Estimates, from a fitted model

ML-estimated heat of formation [eV/atom]:
PPt3, -0.37
Gd3BN4, -1.57
Rb2TiF6, -3.44
CaH6SO7, -1.60
KSb2Cl7, -1.25
Sr4RhSbO8, -2.52
germanium(II) oxide, -1.41
Sn5Ni2, -0.21
FeAg2Cl2F11, -1.25
SrLa, -0.02
Sc0.25Sb1.75S3 (Pnma), -0.50
Ni2PtO4, -1.04
Mn3Al2(SF4)3, -2.76
lithium hafnate, -3.09
Fe3Si2H6Se3O19, -1.48
Be0.6Mn0.4S0.89, -1.09
Ho5Ag2Sn8Rh3, -0.73
SrNi6, -0.09
Ni17Si4, -0.36
TeB2S5, -0.37
Mg2Bi2O5, -2.00
Cs2ScAg2Br3Cl4, -1.73
Fe2.31Mn0.99Ge, -0.15
ScIr7, -0.34